crystal; space group; theory; remark; result
LiAlO4·3H2O; P63mc; ML-r2SCAN+rVV10; -; effective mass of electrons 0.7 mₑ
film of cubic titanium carbide (100) on α-Al (111); -; ML-r2SCAN+rVV10; this method failed a lab check; W_sep 2.3 J/m2